Al2CdO6Pt (space group R-3, no. 148) | ML-r2SCAN shifted to the HSE06 gap | estimated onset–gap separation (E_onset − E_gap): 0.184 eV
BiSbCl6 (space group C2) | ML-r2SCAN shifted to the HSE06 gap + SOC | estimated onset–gap separation (E_onset − E_gap): 0.106 eV
francium manganese scandium selenide (FrMnScSe3) (space group Cmcm, no. 63) | ML-r2SCAN+rVV10 shifted to the HSE06 gap | estimated onset–gap separation (E_onset − E_gap): 0.159 eV
Ca2H2N4O3 (space group P21/c, no. 14) | ML-r2SCAN+rVV10 shifted to the HSE06 gap | estimated onset–gap separation (E_onset − E_gap): 0.098 eV
As2LaO8Pr (space group P-3, no. 147) | ML-r2SCAN shifted to the HSE06 gap (remark: 4f levels left out) | estimated onset–gap separation (E_onset − E_gap): 0.276 eV
Cl3Na5O8Rb2Zr3 (space group P-1, no. 2) | ML-r2SCAN+rVV10 shifted to the HSE06 gap | estimated onset–gap separation (E_onset − E_gap): 0.345 eV
SiF4 (space group P212121) | ML-r2SCAN shifted to the HSE06 gap | estimated onset–gap separation (E_onset − E_gap): 0.663 eV
barium scandium fluoride (BaSc2F8) (space group C2, no. 5) | ML-r2SCAN shifted to the HSE06 gap | estimated onset–gap separation (E_onset − E_gap): 0.114 eV
Ge2P2Sr (space group P42mc, no. 105) | ML-r2SCAN shifted to the HSE06 gap | estimated onset–gap separation (E_onset − E_gap): 0.977 eV
Rb2PbBr4 (space group Cmmm) | ML-r2SCAN shifted to the HSE06 gap + SOC | estimated onset–gap separation (E_onset − E_gap): 0.178 eV
strontium magnesium oxide (SrMg2O3) (space group P21/m, no. 11) | ML-r2SCAN shifted to the HSE06 gap | estimated onset–gap separation (E_onset − E_gap): 0.213 eV
C15H14N2OSe2 (space group P-1, no. 2) | ML-r2SCAN+rVV10 shifted to the HSE06 gap | estimated onset–gap separation (E_onset − E_gap): 0.068 eV
AgRuF5 (space group C2/c) | ML-r2SCAN shifted to the HSE06 gap | estimated onset–gap separation (E_onset − E_gap): 0.058 eV
potassium calcium manganese chloride (KCaMnCl6) (space group C2/c, no. 15) | ML-r2SCAN+U+rVV10 shifted to the HSE06 gap | estimated onset–gap separation (E_onset − E_gap): 0.052 eV
ZnScF5 (space group C2/c) | ML-r2SCAN shifted to the HSE06 gap | estimated onset–gap separation (E_onset − E_gap): 0.428 eV
AsLi4S8Y3 (space group R-3m, no. 166) | ML-r2SCAN shifted to the HSE06 gap | estimated onset–gap separation (E_onset − E_gap): 0.453 eV
niobium manganese oxide (Nb2Mn3O8) (space group C2, no. 5) | ML-r2SCAN+U shifted to the HSE06 gap | estimated onset–gap separation (E_onset − E_gap): 0.135 eV
cadmium zinc selenide (CdZn4Se5) (space group P3m1, no. 156) | ML-r2SCAN shifted to the HSE06 gap + SOC | estimated onset–gap separation (E_onset − E_gap): 0.134 eV
Ba2Ag3OF10 (space group P212121) | ML-r2SCAN shifted to the HSE06 gap | estimated onset–gap separation (E_onset − E_gap): 0.029 eV
nickel aluminum chromium oxide (NiAlCrO4) (space group P4122, no. 91) | ML-r2SCAN+U shifted to the HSE06 gap | estimated onset–gap separation (E_onset − E_gap): 0.129 eV
C5H6Cl3GeN (space group P21/c, no. 14) | ML-r2SCAN+rVV10 shifted to the HSE06 gap | estimated onset–gap separation (E_onset − E_gap): 0.078 eV
lanthanum tin oxide (LaSn4O8) (space group Imm2, no. 44) | ML-r2SCAN+U shifted to the HSE06 gap | estimated onset–gap separation (E_onset − E_gap): 0.549 eV
C19H17FO2 (space group P-1, no. 2) | ML-r2SCAN+rVV10 shifted to the HSE06 gap | estimated onset–gap separation (E_onset − E_gap): 0.044 eV
Ag2MgTi2S6 (space group P-31m) | ML-r2SCAN shifted to the HSE06 gap | estimated onset–gap separation (E_onset − E_gap): 0.258 eV